These calculated values have been blurred a little, so none is exact.

The table lists the approximate r²SCAN energy change on moving the impurity from the main interface site to the In site in the bulk of InP for Zn substituting for Ga or In at the In0.5Ga0.5As/InP(001) interface (1.43×10¹⁴ cm⁻²) as 0.17 eV.
Within approximate r²SCAN, the relative energy when substituting for Si in the 5th Si atomic layer (main interface site = 0) for substitutional S on Ge or Si sites at the Si0.5Ge0.5/Si(110) interface (1.19×10¹⁴ cm⁻²) (remark: the alloy is an ordered stand-in) comes to about 0.00 eV.
Evaluating the energy difference ΔE for Si-site substitution in bulk-like Si, measured from the main interface site for Al in place of Ge or Si at the interface of Si0.75Ge0.25 on Si(110) (1.19×10¹⁴ per cm²) (remark: the alloy is an ordered stand-in) with approximate HSE gives about 0.2 eV.
The approximate HSE number for the site energy w.r.t. the main interface site (substituting for Ga, 4th GaAs atomic layer) of Fe substituting for Al or Ga at the AlAs/GaAs(001) interface (1.56×10¹⁴ cm⁻²) is about 0.02 eV.
The table lists the approximate r²SCAN energy for In-site substitution in the second In0.25Ga0.75As atomic layer with respect to the main interfacial site for Al in place of Ga or In at the interface of In0.25Ga0.75As on GaAs(001) (1.56×10¹⁴ per cm²) as 0.02 eV.
Approximate r²SCAN | Zn in place of Ge or Si at the interface of Ge on Si(110) (1.59×10¹⁴ per cm²) | energy difference ΔE for Si-site substitution in bulk-like Si, measured from the main interface site | 0.85 eV
System: the Ge/Si(110) heterojunction with Li incorporated interstitially at the interface (1.59×10¹⁴ cm⁻²); functional: approximate r²SCAN; energy difference, interstitial in the Si interior minus principal interface site: 0.05 eV.
Q: What is the approximate r²SCAN dopant energy when replacing arsenic in the seventh atomic layer on the In0.5Ga0.5As side, referenced to the principal interface site for interfacial As-site Te in the In0.5Al0.5As/In0.5Ga0.5As(001) heterostructure (1.44×10¹⁴ cm⁻²)? A: about -0.09 eV.
The approximate r²SCAN result for the energy of the interstitial configuration in the interior of the AlAs layer, measured from the primary interface site of interstitial Cl at the AlAs/GaAs(001) interface (1.56×10¹⁴ cm⁻²) is about 0.01 eV.
The approximate r²SCAN energy difference, interstitial in the Ge interior minus principal interface site for an interstitial oxygen impurity at the film-substrate interface of Si0.5Ge0.5 on Ge(001) (1.55×10¹⁴ cm⁻²) (remark: the alloy is an ordered stand-in) is about 1.8 eV.
According to approximate HSE, the site energy w.r.t. the main interface site (substituting for N, 4th GaN atomic layer) for C in place of N at the interface of AlN on GaN(0001) (2.85×10¹⁴ per cm²) equals about -0.01 eV.
This section concerns Ge on (001)-oriented Si0.25Ge0.75 with Sn occupying Ge or Si lattice sites at the interface (1.59×10¹⁴ cm⁻²) (remark: the alloy is an ordered stand-in), whose E(Ge site, 2nd atomic layer of Ge) − E(main interface site) in approximate HSE is about 0.0 eV.
Modelling substitutional Te on Ge or Si sites at the Si0.75Ge0.25/Si(001) interface (1.69×10¹⁴ cm⁻²) (remark: the alloy is an ordered stand-in) with approximate HSE, one finds that the E(Si site, 2nd atomic layer of Si) − E(main interface site) is 0.03 eV.
The short answer is that the approximate r²SCAN energy change on moving the impurity from the main interface site to the Ga site in the bulk of Al0.5Ga0.5As for Sn substituting for Al or Ga at the Al0.5Ga0.5As/GaAs(001) interface (1.56×10¹⁴ cm⁻²) is -0.04 eV.
The approximate r²SCAN data give the energy change on moving the impurity from the main interface site to the Ga site in the bulk of GaN for Be in place of Al or Ga at the interface of AlN on GaN(0001) (2.85×10¹⁴ per cm²) as 0.00 eV.
